Machine-learning estimates, not calculations

* monoclinic HfO2 (P21/c), Se on O's site next to interstitial C: ML-HSE06 (remark: shallow levels aren't counted) trap level E_t − E_v (8+/6+) 0.5 eV
* HfZrO4 (Pc), Fe on Zr's site next to Ti on Hf's site, an ordered alloy: ML-predicted HSE06 E_bind for (Fe_Zr–Ti_Hf)[2-] formed from Fe_Zr[2-] + Ti_Hf[0] (energy released on pairing) 0.2 eV
* GaN (P63mc, no. 186), diffusion of interstitial manganese, wurtzite, +1 charge state: ML-HSE06 migration barrier 1.24 eV
* BeO (P63mc, no. 186), diffusion of interstitial ruthenium, wurtzite, +1 charge state: ML-r²SCAN migration barrier 1.57 eV